These calculated values have been blurred a little, so none is exact

When the La_Hf-Lu_Hf complex in monoclinic HfO2 is calculated with approximate HSE06, the binding energy for E_F pinned at the conduction band's bottom is -0.07 eV.